Learned estimates of DFT results for known or invented materials (not calculations):

Calculations on N(Te) in Cu₂HgSiTe₃Se in No. 8 (at the allowed chemical potentials that minimize its formation energy) with ML-r2SCAN+rVV10 with HSE06 band edges (remark: further charges may be stable) yield an E_form at the VBM (q = 0) of 3.59 eV. Calculations on As on Se's site in Cu2CdSnSe3S in Cm (in the growth that favours it most) with ML-r2SCAN with HSE06 band edges (remark: further charges may be stable) yield an E_form at the VBM (q = 0) of 1.25 eV. Calculations on Br on Se's site in HfSe3 in P21/m (in the growth that favours it most) with ML-r2SCAN+rVV10 with HSE06 band edges (remark: further charges may be stable) yield an E_form at the VBM (q = 0) of 1.33 eV. With ML-r2SCAN with HSE06 band edges, we obtain for Teᵢ in Rb₃SbTe₄ in No. 161 (at the allowed chemical potentials that minimize its formation energy) (remark: further charges may be stable) an E_form at the VBM (q = 0) of 1.01 eV. Calculations on Kᵢ in antifluorite K₂S (at the allowed chemical potentials that minimize its formation energy) with ML-r2SCAN+rVV10 with HSE06 band edges (remark: further charges may be stable) yield an E_form at the VBM (q = 0) of 1.04 eV. With ML-r2SCAN with HSE06 band edges, we obtain for Ca(Mg) in MgCa₃O₄ in No. 31 (at the allowed chemical potentials that minimize its formation energy) (remark: further charges may be stable) an E_form at the VBM (q = 0) of 0.25 eV. Calculations on Nb(Ca) in Ca₄Nb₂O₉ in No. 165 (at the allowed chemical potentials that minimize its formation energy) with ML-r2SCAN with HSE06 band edges (remark: further charges may be stable) yield an E_form at the VBM (q = 0) of 1.89 eV. With ML-r2SCAN with HSE06 band edges, we obtain for Zr(Ti) in ZrTi₂N₄ in No. 227 (at the allowed chemical potentials that minimize its formation energy) (remark: further charges may be stable) an E_form at the VBM (q = 0) of 0.14 eV.